At the ML-r2SCAN shifted to the HSE06 gap level, PrAgP4O12 (#14) shows an onset of direct absorption at 10 per μm of 8.23 eV. At the ML-r2SCAN+U shifted to the HSE06 gap level, Mg4CrTaO8 (Cmmm) shows an onset of direct absorption at 10 per μm of 5.65 eV. At the ML-r2SCAN+U shifted to the HSE06 gap level, ZnNiSnO(NbO4)2 (#62) shows an onset of direct absorption at 10 per μm of 4.84 eV. At the ML-r2SCAN+rVV10 shifted to the HSE06 gap level, Na2YAcO4 (P2/m) shows an onset of direct absorption at 10 per μm of 5.87 eV. At the ML-r2SCAN shifted to the HSE06 gap level, MgSiO3 (C2/m) shows an onset of direct absorption at 10 per μm of 8.29 eV. According to ML-r2SCAN+rVV10 shifted to the HSE06 gap, SrCaMg2Cl8 (I41/a) has an onset of direct absorption at 10 per μm of 7.33 eV. At the ML-r2SCAN+rVV10 shifted to the HSE06 gap level, Ba9Ca19Sb10P6Br2Cl6 (C2/c) shows an onset of direct absorption at 10 per μm of 2.31 eV. According to ML-r2SCAN shifted to the HSE06 gap, La3BiHf4O14 (#166) has an onset of direct absorption at 10 per μm of 5.47 eV. At the ML-r2SCAN+rVV10 shifted to the HSE06 gap level, PbNp2Br8 (C2/m) shows an onset of direct absorption at 10 per μm of 4.19 eV. According to ML-r2SCAN+rVV10 shifted to the HSE06 gap, C10H17NO5La (#2) has an onset of direct absorption at 10 per μm of 6.17 eV. At the ML-r2SCAN shifted to the HSE06 gap level, Li4U4SnSb7O32 (#63) shows an onset of direct absorption at 10 per μm of 4.46 eV. According to ML-r2SCAN+U+rVV10 shifted to the HSE06 gap, Rb2PBr4F2 (C2/m) has an onset of direct absorption at 10 per μm of 3.18 eV. According to ML-r2SCAN+rVV10 shifted to the HSE06 gap, C28H18N6O10Zn2 (P-1) has an onset of direct absorption at 10 per μm of 4.20 eV. According to ML-r2SCAN+rVV10 shifted to the HSE06 gap, Rb2Ag2HfS4 (C222) has an onset of direct absorption at 10 per μm of 4.01 eV. According to ML-r2SCAN shifted to the HSE06 gap, LiKZrF6 (#121) has an onset of direct absorption at 10 per μm of 9.33 eV. According to ML-r2SCAN shifted to the HSE06 gap, Hf5Zr15O37S (P1) has an onset of direct absorption at 10 per μm of 2.16 eV. According to ML-r2SCAN+U shifted to the HSE06 gap, Sc3Ag5O12 (#230) has an onset of direct absorption at 10 per μm of 2.37 eV. At the ML-r2SCAN shifted to the HSE06 gap level, NaAuS (#68) shows an onset of direct absorption at 10 per μm of 3.77 eV. According to ML-r2SCAN+rVV10 shifted to the HSE06 gap, YAuI3 (#14) has an onset of direct absorption at 10 per μm of 2.80 eV. At the ML-r2SCAN+U shifted to the HSE06 gap level, NaLiFe2Zr4O12 (#5) shows an onset of direct absorption at 10 per μm of 4.51 eV. At the ML-r2SCAN+U+rVV10 shifted to the HSE06 gap level, RbNiInCl6 (#123) shows an onset of direct absorption at 10 per μm of 4.94 eV. At the ML-r2SCAN shifted to the HSE06 gap level, CuHg(MnO3)2 (#4) shows an onset of direct absorption at 10 per μm of 2.70 eV. At the ML-r2SCAN shifted to the HSE06 gap level, K2PdClF3 (#38) shows an onset of direct absorption at 10 per μm of 5.41 eV. At the ML-r2SCAN+rVV10 shifted to the HSE06 gap level, La3YSe6 (#148) shows an onset of direct absorption at 10 per μm of 3.41 eV. At the ML-r2SCAN shifted to the HSE06 gap + spin-orbit coupling level, KNaAt2F4 (#11) shows an onset of direct absorption at 10 per μm of 4.47 eV. According to ML-r2SCAN shifted to the HSE06 gap, SrCuO (C2/c) has an onset of direct absorption at 10 per μm of 2.50 eV. According to ML-r2SCAN+rVV10 shifted to the HSE06 gap, CsSnCl2Br (Pmmn) has an onset of direct absorption at 10 per μm of 3.04 eV. According to ML-r2SCAN+U+rVV10 shifted to the HSE06 gap, CsAgPbCl4 (#11) has an onset of direct absorption at 10 per μm of 4.75 eV. At the ML-r2SCAN+U shifted to the HSE06 gap level, NiAu2ScO6 (#58) shows an onset of direct absorption at 10 per μm of 2.41 eV. According to ML-r2SCAN shifted to the HSE06 gap, Mg2(PO4)F (#33) has an onset of direct absorption at 10 per μm of 9.13 eV. At the ML-r2SCAN+U shifted to the HSE06 gap level, K3Ca2Cl7 (#5) shows an onset of direct absorption at 10 per μm of 7.30 eV. At the ML-r2SCAN+rVV10 shifted to the HSE06 gap level, NbBrF8 (#54) shows an onset of direct absorption at 10 per μm of 6.23 eV.